1. hexagonal CaOHCl [P6₃mc]: ML-GGA-PBEsol optical permittivity ε_opt 2.9
2. Ac(CN2)Br [P21/m]: ML-r²SCAN r2SCAN high-frequency relative permittivity 4.1
3. rhombohedral Mo₃In₂O₁₂ [R-3c]: ML-r²SCAN r2SCAN high-frequency relative permittivity 2.9
4. monoclinic AcYNa₂S₄ [P2/m]: ML-HSE optical permittivity ε_opt 4.5